GaSe₀.₈Sb₀.₂ is associated with an ML-estimated hardness of 1.73 GPa. Hint: CPd₂ has an ML-estimated Knoop hardness of 1.55 gigapascals.